These calculated values have been blurred a little, so none is exact

Q: What does approximate HSE06 give for the In_Hf-Si_Hf complex in monoclinic HfO2 (remark: some electrons of In_Hf–Si_Hf(-2) may be the host's own)?
A: The transition level below conduction band (-1/-2) is 0.96 eV.